According to ML-r2SCAN meta-GGA, Sr₂Ti₃O₈ (space group R-3m) has a predicted least direct gap slope with log volume of -1.63 eV.
At the ML-r²SCAN+rVV10 level, Al₂CTeO (space group P3m1) shows a reflectance (650 nm) of 34.0 %.
At the ML-r²SCAN+rVV10 with HSE06 band edges level, Im-3m W(110) on P63/m Ba4Ta2O9(0001) (remark: this method failed a lab check) shows a hole barrier of 1.09 eV.
According to ML-r2SCAN meta-GGA, WNi₆Al (space group P4/mmm) has an interband ε2 (1.25 eV) of 51.9.
At the ML-r²SCAN+rVV10 shifted to the HSE06 gap level, Ba₃GaSb₃ (space group Pnma) shows an onset of direct absorption at 10 per μm of 1.67 eV.
According to ML-r2SCAN meta-GGA, MgAlNb₂ (space group P4/mmm) has a permittivity at 633 nm (ε2) of 21.1.
According to ML-r2SCAN meta-GGA, Ce3Ga4I (space group C2/c) has a mean interband ε2 from 800 to 2500 nm of 23.3.
According to ML-r²SCAN+rVV10 with HSE06 band edges, Fm-3m Al(100) on R-3m CdCl2(0001) (remark: this method failed a lab check) has a hole barrier of 4.38 eV.